Surrogate-model predictions

With ML-estimated HSE, we obtain for the (Cl_N + H_i) complex in h-boron nitride (P63/mmc) a pair binding energy for neutral pair from neutral constituents (energy released on pairing) of 3.83 eV.
Calculations on the (Li_Ga + Sn_Ga) complex in wurtzite gallium mononitride with ML-HSE yield a pair binding energy for neutral pair from neutral constituents (energy released on pairing) of 3.23 eV.
With ML-predicted HSE, we obtain for the (B_Hf + Sr_Hf) complex in m-hafnium(IV) oxide a pair binding energy for neutral pair from neutral constituents (energy released on pairing) of 2 eV.
Calculations on the (Pt_Si + Co_i) complex in 4H-carborundum with ML-HSE yield a pair binding energy for Pt_Si′′ + Co_i^{×} ⇌ (Pt_Si-Co_i)′′ (energy released on pairing) of 1.75 eV.